Estimates for ideal, clean interfaces

At the estimated r²SCAN+rVV10 level, RuAl₂(001) grown on InSe(0001) (P6₃/mmc) shows an ideal work of separation of 0.6 J m⁻².

At the estimated r²SCAN+rVV10 level, Pt(100) grown on Fe₃Al₂Si₃(001) (remark: this method failed a lab check: work of separation) shows an ideal work of separation of 5.26 J m⁻².